compound	method	remark	electron barrier [eV]
1L-PtTe2 contacted by CuZn(110)	ML-r2SCAN+rVV10 with HSE06 band edges	this method failed a lab check	0.75
monolayer Bi2Se3 on VS2	ML-r2SCAN+rVV10 with HSE06 band edges	this method failed a lab check	0.09
monolayer phosphorene on Co(10-10)	ML-r2SCAN+rVV10 with HSE06 band edges	this method failed a lab check	0.61
1L-ZrS3 contacted by Nb2CS2	ML-r2SCAN+rVV10 with HSE06 band edges	this method failed a lab check	1.04
1L-MoSi2N4 contacted by Pt3Sn(111)	ML-r2SCAN+rVV10 with HSE06 band edges	this method failed a lab check	0.95
monolayer SnSe2 on Bi(01-12)	ML-r2SCAN+rVV10 with HSE06 band edges	this method failed a lab check	0.12
1L-PdS2 contacted by Co(0001)	ML-r2SCAN+rVV10 with HSE06 band edges	this method failed a lab check	0.76
1L-HfSe2 contacted by TiN(100)	ML-r2SCAN+rVV10 with HSE06 band edges	this method failed a lab check	0.14
monolayer BiOCl on Ta(110)	ML-r2SCAN+rVV10 with HSE06 band edges	this method failed a lab check	-0.45
1L-antimonene contacted by Ca2N	ML-r2SCAN+rVV10 with HSE06 band edges	this method failed a lab check	0.63
1L-PtS2 contacted by NbC(100)	ML-r2SCAN+rVV10 with HSE06 band edges	this method failed a lab check	0.70
1L-PdS2 contacted by Mg(10-10)	ML-r2SCAN+rVV10 with HSE06 band edges	this method failed a lab check	0.62